SrAc3As3 (R-3c)
functional: ML-r2SCAN meta-GGA
net magnetic moment μ: 0.004 μ_B/atom